Estimates, from a fitted model

As for Nd2Gd, its ML-estimated formation enthalpy is -0.09 eV/atom.

As for InFe2Ge10, its ML-estimated formation enthalpy is 0.00 eV/atom.

As for AlC, its ML-estimated formation enthalpy is -0.14 eV/atom.

As for Ta4Au5, its ML-estimated formation enthalpy is -0.20 eV/atom.